Rough figures, taken from calculations and perturbed at random

crystal	system	theory	(0/−2) charge transition level above the VBM [eV]
alpha-Al2O3	Ge–Ge defect pair (GeAl–GeAl)	approximate HSE06	5.79